NiAgCa₂N₂ in Pmmm
functional: ML-r²SCAN, quasi-harmonic to first order
mean linear thermal expansion coefficient at 300 K from r2SCAN: 10.4 ppm/K

glassy Si–La–Al–O–N (33.6 at.% Si, 4 at.% La, 2.4 at.% Al, 26.4 at.% O and 33.6 at.% N)
functional: ML-DFT-r2SCAN
remark: a learned potential made the glass
total dielectric constant (electronic + ionic): 9.1

Ca2In on diamond(110)
functional: ML-r²SCAN with HSE06 band edges
remark: this method failed a lab check
E_c − E_F at the interface: 4.09 eV

Pt₂RbS₃ in R3̄m, Hᵢ
functional: ML-DD-RSH-CAM
remark: further charges may be stable
acceptor level (0/1-) above E_v: 1.91 eV

amorphous As38In19S43
functional: ML-r²SCAN+rVV10
remark: a learned potential made the glass
elastic modulus: 30.4 GPa

GdLaO₃ in P1̄
functional: ML-DFT-r2SCAN
predicted energy band gap: 4.10 eV

crystalline WMoC2 on amorphous HfO2 with 4.5 O/nm² between them
functional: ML-DFT-r2SCAN
remark: a learned potential made the glass; this method failed a lab check
effective metal work function: 4.55 eV

HfLiSi in P4/nmm
functional: ML-DFT-r2SCAN
rigidity modulus: 56 GPa